However they are worded, all statements below give machine-learned estimates of the named method's results, not calculations or measurements. Some random noise has been added.

Checked the ML-predicted DFT-HSE06 interstitial trapping energy for the vacancy-centred SbV cluster in α-germanium with the Ti interstitial attached (remark: all defects neutral) and got about 2.7 eV.
Our ML-predicted DFT-HSE06 estimate of the binding energy (positive if they attract) (between neutral defects) for a Pd dopant on a Si site adjacent to a vanadium dopant on a Si site in zinc-blende Si0.5Ge0.5 (an ordered alloy) is 1.5 eV.
If you need the pairing energy (energy released on pairing) for neutral pair from neutral constituents for P on Ge's site next to interstitial Cu in diamond-cubic Ge (Fd-3m), ML-predicted DFT-HSE06 gives 0.5 eV.
Question: For a complex of one vacancy and two Al and one Sn on adjoining lattice sites in diamond-cubic Ge (Fd-3m) (remark: all defects neutral), what is the cumulative binding energy in ML-predicted DFT-HSE06? Answer: 2.0 eV.
For the binding energy of the complex (positive if bound) for neutral defects of Sr on Ge's site next to interstitial H in zinc-blende SiGe (F-43m, an ordered alloy), ML-predicted DFT-HSE06 yields about 2.41 eV.
For the Co–O complex (Co_Ge–O_Si) in zinc-blende SiGe (ordered alloy structure), the binding energy (positive if they attract) (between neutral defects) at the ML-predicted DFT-HSE06 level of theory is 1.8 eV.
Here the attachment energy (one extra neutral interstitial joining a neutral cluster, positive if bound) for the defect in Ge made by adding vanadium at an interstitial site to a complex of one vacancy and one Te on adjoining lattice sites is given by ML-predicted DFT-HSE06 as 3.1 eV.
The pairing energy (energy cost of separating the pair) for neutral pair from neutral constituents obtained with ML-predicted DFT-HSE06 for the complex formed by oxygen in an interstitial position and a substitutional copper impurity in Si is 0.44 eV.
ML-predicted DFT-HSE06 puts the sequential binding energy (energy with which the preformed neutral cluster holds one further neutral interstitial) for a single W interstitial trapped by the Te2V cluster in germanium at 1.9 eV.
For an interstitial Zn atom held at the SV complex in Ge (remark: all defects neutral), the stepwise interstitial binding energy at the ML-predicted DFT-HSE06 level of theory is about 4.1 eV.
